Neural-network predictions for known or invented materials (not simulated directly).

With ML-DFT (r2SCAN), we obtain for Au6BaSi2 [P4/mmm, tetragonal] a best-axis ρλ of 16 ×10⁻¹⁶ Ω m².